{"compound": "In0.1875Al0.8125As0.625Sb0.375/Ga0.25Al0.75Sb interface, coherently strained to (001)-oriented InAs", "method": "ML-HSE06+SOC", "remark": "this method failed a lab check", "electron barrier from the first layer into the second [eV]": 0.28}